Q: What does ML-r2SCAN meta-GGA give for Pd₈PTe₂ (Ibam)?
A: The B_0 is 135 GPa.

Q: What does ML-r2SCAN meta-GGA give for Mg₂Au₉Zn (I2₁3)?
A: The B_0 is 128 GPa.